Formula	Symmetry	System	Functional	Remark	Result
Nb2NiP	P2_1/m	-	ML-r2SCAN	-	predicted E_gap 0.00 eV
BaZn(SiN2)2	Pbca	-	ML-r2SCAN	-	static dielectric constant κ 14.2
NbON	Pbca	interstitial H	ML-r2SCAN with HSE06 band edges	further charges may be stable	(+/0) charge transition level above the VBM 2.73 eV
Sr3V2O8	Fm-3m	La_V	ML-r2SCAN with HSE06 band edges	further charges may be stable	(0/−) charge transition level above the VBM 2.01 eV
melt-quenched amorphous Fe57Si24Zr15B4	-	-	ML-r2SCAN	a learned potential made the glass	formation energy per atom (E_form) -0.19 eV per atom
two-layer Ca2N slab	-	-	ML-r2SCAN+rVV10	this method failed a lab check	work of separation 0.504 J/m2
AuAlS2	Ibam	-	ML-r2SCAN+rVV10	-	shear modulus of elasticity 18.9 GPa
InAlAs (In fraction 0.3125)/AlGaP (Al fraction 0.6875) heterojunction, pseudomorphic on GaAs(001)	-	-	ML-HSE06+SOC	this method failed a lab check	conduction band discontinuity ΔE_c (positive if higher in Al0.6875Ga0.3125P) -0.38 eV
Hf2Sn3Se5S2	P1	-	ML-r2SCAN+rVV10	-	CBM effective mass 0.59 mₑ
CdAl2Se2S2	C2	-	ML-HSE06	-	predicted E_gap 3.39 eV
Ba2MgWO6	Fm-3m	(110) surface	ML-r2SCAN	-	surface formation energy 1.15 J/m2
glassy Si21Ge5S74	-	-	ML-r2SCAN+D3	a learned potential made the glass	formation energy per atom (ΔE_f) -0.43 eV per atom
WIr3 on SiGe(110)	-	-	ML-r2SCAN	-	interfacial energy per unit area (γ_int) 0.59 J/m2
LaPr2Pa2S2N5	Cmc2_1	-	ML-r2SCAN	-	CBM effective mass 1.21 mₑ
AlSbTe3	P2_1/m	-	ML-r2SCAN+rVV10	-	K_0 22.4 GPa
Ca2MgMn3Te6	C2/m	-	ML-r2SCAN+rVV10	without LO-TO splitting	highest Γ-point phonon frequency 222 cm⁻¹
CaLaAsTe	R3m	Li_Ca	ML-HSE06	further charges may be stable	(0/−) charge transition level above the VBM 0.00 eV
Fm-3m Au(110) on P-3m1 HfS2(0001)	-	-	ML-r2SCAN+rVV10 with HSE06 band edges	this method failed a lab check	φ_Bn 0.24 eV
Rb3InP2	Ibam	-	ML-r2SCAN+rVV10	-	effective mass (holes) 1.81 mₑ
MgZr2Cu	P4mm	-	ML-r2SCAN	-	predicted E_gap 0.00 eV
LaCuSn2	P4/nmm	-	ML-r2SCAN+rVV10	-	ΔH_f -0.59 eV per atom
IrRu on amorphous Al2O3	-	-	ML-r2SCAN	a learned potential made the glass	rigid work of separation 1.62 J/m2
antimony in ruthenium at 850 K	-	-	ML-r2SCAN	-	free energy of grain boundary segregation -0.76 eV
amorphous SiO2/HfO2 with a mixed-oxide dipole layer (75% W, 25% Pa)	-	-	ML-r2SCAN	a learned potential made the glass; this method failed a lab check; the HfO2 is largely crystalline	threshold voltage shift -0.224 V
In0.4375Al0.5625As0.25Sb0.75/ZnTe heterojunction, pseudomorphic on GaSb(001)	-	-	ML-HSE06+SOC	this method failed a lab check	conduction band discontinuity ΔE_c (positive if higher in ZnTe) 0.41 eV
film of SrHg(111) on cubic C(111)	-	-	ML-r2SCAN+rVV10	this method failed a lab check	work of separation 2.88 J/m2
Hf(0001)/Nb-terminated Nb2AlC(0001) (211 MAX structure) interface	-	-	ML-r2SCAN+rVV10	this method failed a lab check	work of separation 4.47 J/m2
Tl2Ti2O7	Pnma	-	ML-r2SCAN	-	CBM effective mass 0.40 mₑ
β-(Al0.125Ga0.875)2O3/β-Al0.5In0.5GaO3 heterojunction, pseudomorphic on β-Al1.5In0.5O3(001)	-	-	an ML model of a dielectric-dependent hybrid+SOC	this method failed a lab check	valence band discontinuity ΔE_v (positive if higher in β-Al0.25Ga1.75O3) -0.22 eV
PbI2 monolayer on an Ag(111) electrode	-	-	ML-r2SCAN+rVV10	-	unrelaxed W_sep 0.40 J/m2
Na3Y2Zn6InHg3Te15	Cm	-	ML-r2SCAN+rVV10	-	predicted E_gap 0.87 eV
amorphous Hf73Nb12Al11Si4 oxide	-	-	ML-r2SCAN with HSE06's shift	a learned potential made the glass; this method failed a lab check	predicted Tauc bandgap E_g 4.48 eV